Compound, Symmetry, System, Functional, Remark, Transition level above valence band (0/-1) [eV]
GeS2, "P6_3mc, no. 186", Al on the Ge site, ML-r2SCAN+rVV10 with HSE06 band edges, further charges may be stable, 0.46